Neural-network predictions for known or invented materials (not calculations).

ML-r2SCAN with HSE06 band edges predicts that Ni5Ga3 on an α-Ga2O3(0001) substrate (remark: this method failed a lab check) has an electron injection barrier of 1.17 eV.
an ML model of a dielectric-dependent hybrid + SOC predicts that the CaSnO3/CaHfO3 heterojunction, (001) orientation, at the in-plane lattice constant of SrTiO3 (remark: this method failed a lab check) has an Ev(CaSnO3) - Ev(CaHfO3) of -0.46 eV.
ML-r2SCAN+U predicts that AgVO4 in C2/c, monoclinic has a B0 of 22.4 GPa.
ML-r²SCAN predicts that NbRhSe in Immm, orthorhombic has an intrinsic resistivity at 300 K of 51 uOhm cm.
ML-r2SCAN+rVV10 gives As in P2/m, monoclinic a mh* of 0.47 m0.
ML-r2SCAN+rVV10 with HSE06 band edges predicts that P63/mmc Co(0001) on I4/mmm SnF4(001) (remark: this method failed a lab check) has an electron injection barrier of 0.07 eV.
ML-HSE06 predicts that Fr2Mg2(CrO4)3 in P213 has an ε(0) of 7.3.
ML-r2SCAN and r2SCAN+rVV10 predicts that C3H12N12O2 in P-1 has an ε(0) of 4.31.
ML-r²SCAN gives Ta6Ni3Ir2Rh6 in P4/mmm, tetragonal an estimated E_gap of 0.00 eV.
ML-HSE06 predicts that Ba4YAuSe4 in P-1, triclinic has an estimated E_gap of 0.00 eV.
ML-r2SCAN+rVV10 predicts that amorphous 63HfO2-18SnO2-19GeO2 (mol%) (remark: a learned potential made the glass) has a Young's modulus of 128 GPa.
ML-r²SCAN gives a neutral Cu vacancy in Th2CuAu3 in P6/mmm (Cu-rich) an E_f of 0.85 eV.